Surrogate-model predictions

| formula | method | remark | work of separation (WoS) [J m-2] |
|---|---|---|---|
| film of NiB(110) on LaPd3(111) | surrogate r2SCAN+rVV10 | - | 2.8 |
| film of ScGe2(010) on ZrTe3(10-1) | surrogate r2SCAN+rVV10 | - | 1.6 |
| Fm-3m Co2MnGa(111) on Pm-3m NdCd(110) | surrogate r2SCAN+rVV10 | - | 3.1 |
| film of Bi2Ru2O7(111) on Cu2GeTe3(101) | surrogate r2SCAN+rVV10 | - | 1.3 |
| C2221 BaNb2O6(010) on Pnma SrCaGe(001) | surrogate r2SCAN+rVV10 | - | 1.1 |
| film of δ-NbN(100) on Sn(110) | surrogate r2SCAN+rVV10 | - | 1.2 |
| film of Cu2GeTe3(010) on RbBr(110) | surrogate r2SCAN+rVV10 | this method failed a lab check: work of separation | 0.2 |
| Pna21 BeSiN2(010) on F-43m ThNiSn(110) | surrogate r2SCAN+rVV10 | - | 1.9 |
| film of PtSn(10-11) on Ba2ZnN2(001) | surrogate r2SCAN+rVV10 | this method failed a lab check: work of separation | 1.7 |
| P63/mmc Ta4AlC3(0001) on Fd-3m LuIr2(100) | surrogate r2SCAN+rVV10 | - | 4.9 |
| film of V2AlC(0001) on Pd2Si(11-21) | surrogate r2SCAN+rVV10 | - | 4.5 |
| film of Y3Ge4(001) on Ge2As2Te5(0001) | surrogate r2SCAN+rVV10 | this method failed a lab check: work of separation | 1 |
| film of RuSb2(110) on Ba3P4(100) | surrogate r2SCAN+rVV10 | - | 1.5 |
| P63/mmc Zr(0001) on I41/amd SrCu2O2(100) | surrogate r2SCAN+rVV10 | this method failed a lab check: work of separation | 2.4 |
| film of Nb2Se(001) on AuSn(10-10) | surrogate r2SCAN+rVV10 | - | 1 |
| film of Mg(0001) on RbSmO2(10-11) | surrogate r2SCAN+rVV10 | this method failed a lab check: work of separation | 0.3 |
| film of TiIr3(100) on PtSe2(0001) | surrogate r2SCAN+rVV10 | - | 2.2 |
| film of Mo(110) on PtCoO2(0001) | surrogate r2SCAN+rVV10 | - | 6.9 |
| film of FeNi3(100) on TbZn(100) | surrogate r2SCAN+rVV10 | - | 4.4 |
| film of HfN(100) on ZnF2(100) | surrogate r2SCAN+rVV10 | this method failed a lab check: work of separation | 2.5 |
| film of Pm(0001) on ZnV2O6(201) | surrogate r2SCAN+rVV10 | this method failed a lab check: work of separation | 3.2 |
| film of Ba3SiO5(001) on SiO2(001) (I-42d) | surrogate r2SCAN+rVV10 | - | 2.8 |
| Fm-3m Co2MnAl(100) on P6/mmm LaZn5(0001) | surrogate r2SCAN+rVV10 | - | 3.4 |
| Pm-3m TmTl(100) on Pm-3m TiRu(111) | surrogate r2SCAN+rVV10 | - | 3.8 |
| Pbcn W2C(010) on P6/mmm FeSn(0001) | surrogate r2SCAN+rVV10 | - | 4.5 |
| film of SiO2(101) (P4_12_12) on PbO(100) | surrogate r2SCAN+rVV10 | - | 0.9 |
| Cmcm SrSn(010) on P42/mnm CrO2(100) | surrogate r2SCAN+rVV10 | - | 2.1 |
| film of ScPd3(110) on Au(110) | surrogate r2SCAN+rVV10 | - | 3.8 |
| film of CrB(010) on Zr2Ni(101) | surrogate r2SCAN+rVV10 | - | 4.1 |
| film of InSe(0001) (P-6m2) on MnS(100) | surrogate r2SCAN+rVV10 | - | 0.3 |
| Fd-3m PrPt2(111) on I4/mcm Hf2Ge(112) | surrogate r2SCAN+rVV10 | - | 3.9 |
| film of tetragonal PbTiO3(100) on CaO(100) | surrogate r2SCAN+rVV10 | - | 1.1 |